# Learned estimates of DFT results for known or invented materials (not calculations)

## orthorhombic beryllium iron silicide (BeFeSi) (Pnma)
ML-DFT-r2SCAN results
universal anisotropy: 0.266

## tetragonal magnesium palladium arsenide (MgPd$_7$As$_2$) (I4/mmm)
ML-DFT-r2SCAN results
universal anisotropy: 0.45